Estimates, from a fitted model

# ML-estimated rigidity modulus [GPa]; ML-estimated enthalpy of formation [eV/at.]
Mo2AlC: 112 -0.23
PrReO5: 33.4 -2.51
Cr2O8PTa: 88 -2.62
Sr3Yb4Sn3Ir4O23: 59 -2.33
Si2C2O: 118 -0.98
Si3Ga2Fe3O12: 82 -2.43
NiCrRh: 96 -0.07
SiC1.017B0.003Ga0.012: 182 -0.33
NiPd3F12: 25.6 -1.56
K4CaAl3F15: 25.7 -3.74
Na0.576K0.024CoO2: 34.7 -1.45
Ta3.6Hf0.4C2.68: 166 -0.74
LiFeHf3O8: 78 -3.18
CeF8Ta: 23.4 -3.79
Ti5B6: 203 -0.96
PrMnGe3: 49.0 -0.55